Machine-learning estimates, not calculations

Diffusion of Al-site Na via Al vacancies in Al2O3 (R-3c, #167) (corundum, q=-5) was studied in estimated r²SCAN, where its migration barrier equals 2.4 eV.